ML-r2SCAN+rVV10 predicts that a NdZn(110) (Pm-3m)/lanthanum yttrium oxide (110) (Pnma) stack (remark: this method failed a lab check) has an ideal work of separation (W_sep) of 1.57 J m-2.
ML-r2SCAN+rVV10 gives a silicon disulfide (010) (Ibam)/yttrium nitride (100) (Fm-3m) stack (remark: this method failed a lab check) an ideal work of separation (W_sep) of 0.34 J m-2.
ML-r2SCAN+rVV10 predicts that a titanium trialuminide (112) (I4/mmm)/hafnium diboride (0001) (P6/mmm) stack (remark: this method failed a lab check) has an ideal work of separation (W_sep) of 4.70 J m-2.
ML-r2SCAN+rVV10 predicts that a SrAs(10-10) (P-62m)/thorium oxytelluride (001) (P4/nmm) stack (remark: this method failed a lab check) has an ideal work of separation (W_sep) of 0.71 J m-2.
ML-r2SCAN+rVV10 predicts that a zinc sulfide (110) (F-43m)/alumina(01-12) (R-3c) stack (remark: this method failed a lab check) has an ideal work of separation (W_sep) of 0.65 J m-2.
ML-r2SCAN+rVV10 gives Fm-3m Cu(111) on Fm-3m ScS(100) (remark: this method failed a lab check) an ideal work of separation (W_sep) of 1.62 J m-2.
ML-r2SCAN+rVV10 predicts that a cobalt sulfarsenide (010) (Pca2₁)/indium monosulfide (100) (Pnnm) stack (remark: this method failed a lab check) has an ideal work of separation (W_sep) of 0.67 J m-2.
ML-r2SCAN+rVV10 gives a tantalum carbide (100) (Fm-3m)/germanium dioxide (110) (P4₂/mnm) stack (remark: this method failed a lab check) an ideal work of separation (W_sep) of 1.36 J m-2.